Formula  Symmetry  System  Theory  Remark  Result
monoclinic double perovskite Sr2YNbO6  -  -  ML-DFT-r2SCAN  -  compression modulus 147 GPa
monolayer MoSi2N4 on Pb(110)  -  -  ML-r2SCAN+rVV10 with HSE06 band edges  this method failed a lab check  n-SBH 0.1 eV
NaTbCuAuSe3  #8  -  ML-r2SCAN+rVV10  -  E_f -1.1 eV per atom
melt-quenched amorphous (TeO2)0.51(HfO2)0.49  -  -  ML-r2SCAN+rVV10  a learned potential made the glass  density 6.9 g cm⁻³
MgGa2SnN4  #31  -  ML-r2SCAN+rVV10  -  estimated band-gap energy 1.8 eV
trigonal SiO2(10-10)/cubic NiO(100) interface  -  -  ML-r2SCAN+rVV10 with HSE06 band edges  -  band offset VBM(SiO2) − VBM(NiO) -1.8 eV
melt-quenched amorphous (Al2O3)0.65(Ga2O3)0.31(Ta2O5)0.04  -  -  ML-DFT-HSE06  a learned potential made the glass  estimated band gap (tail states included) 4.8 eV
Ba7Mn7ZnSb7F9(0001)  #149  -  ML-DFT-r2SCAN  -  IP 2.8 eV
GaAu8Al4  I4/mmm  (101) surface  ML-DFT-r2SCAN  -  surface energy per unit area 0.8 J/m²
monolayer MoSSe (S side down) on an As(0001) electrode  -  -  ML-r2SCAN+rVV10  -  Wad (unrelaxed) 0.3 J/m²
Mg3SnBr3(100)  #221  -  ML-RPBE  -  Cl adsorption energy (RPBE) -1.3 eV
MgCdCa2O4(210)  #31  -  ML-DFT-r2SCAN  -  surface energy per unit area 1.0 J/m²